Estimated by a model fitted to DFT

ML-predicted HSE06 run on alpha-quartz SiO2, single O atom replacing Si directly beside a single Si vacancy (remark: shallow levels aren't counted) finished: ε(-2/-3) referenced to the valence band edge = 5.42 eV
ML-predicted HSE06 run on α-Al2O3 in R-3c, As atom occupying an O site next to a Cu_i interstitial (remark: shallow levels aren't counted) finished: transition level above valence band (+3/+2) = 1.66 eV
surrogate HSE06 run on monoclinic HfO2, S on O's site next to interstitial Ni (remark: shallow levels aren't counted) finished: +4/+2 thermodynamic level (from VBM) = 1.53 eV
ML-estimated HSE06 run on quartz-type GeO2, P on Ge's site next to Te on O's site (remark: shallow levels aren't counted) finished: ε(+2/+1) − E_V = 0.98 eV
ML-predicted HSE06 run on HfZrO4 in Pc, Na on the Zr site paired with Y in place of one Zr atom, an ordered alloy (remark: shallow levels aren't counted) finished: location of ε(+1/0) above the valence band edge = 0.58 eV
estimated HSE06 run on 2H-AlN, Ta on Al's site next to interstitial N (remark: shallow levels aren't counted) finished: (-2/-3) level measured from the valence band maximum = 5.6 eV
ML-estimated HSE06 run on InGaZnO4 in P2/m, Ge on Ga's site next to Mg on In's site, an ordered alloy (remark: shallow levels aren't counted) finished: E(+1/0) − E_VBM = 0.16 eV
ML-HSE06 run on bixbyite Y2O3, Y vacancy beside a Ga atom occupying an Y site (remark: shallow levels aren't counted) finished: transition level above valence band (+1/0) = 1.06 eV
ML-estimated HSE06 run on wurtzite GaN, Ca_Ga-Ta_Ga complex (remark: shallow levels aren't counted) finished: transition level above valence band (+1/0) = 2.99 eV
estimated HSE06 run on β-Ga2O3, complex of Al replacing a Ga atom and a Cl atom at an interstitial site (remark: shallow levels aren't counted) finished: transition level above valence band (+1/0) = 2.77 eV
estimated HSE06 run on 4H-SiC in P63mc, Cl_C-N_Si pair (remark: shallow levels aren't counted) finished: location of ε(+1/0) above the valence band edge = 2.57 eV
estimated HSE06 run on bulk hexagonal BN, In on the B site beside a B_N substitution (remark: shallow levels aren't counted) finished: position of the +3/+2 level above the VBM = 0.19 eV
ML-HSE06 run on monoclinic ZrO2 in P21/c, complex of Ti on the Zr site and interstitial Be (remark: shallow levels aren't counted) finished: energy of the 0/-1 transition above the valence band top = 4.66 eV
estimated HSE06 run on cubic BAs in F-43m, nearest-neighbor pair of the B vacancy and a P atom occupying a B site (remark: shallow levels aren't counted) finished: position of the +1/0 level above the VBM = 0.48 eV
estimated HSE06 run on fluorite CeO2, Te_O-V_O complex (remark: shallow levels aren't counted) finished: (+2/0) level measured from the valence band maximum = 3.04 eV
ML-HSE06 run on rutile SnO2 in P42/mnm, nearest-neighbor pair of a C_i interstitial and Zr replacing a Sn atom (remark: shallow levels aren't counted) finished: ε(+4/+2) referenced to the valence band edge = 1.8 eV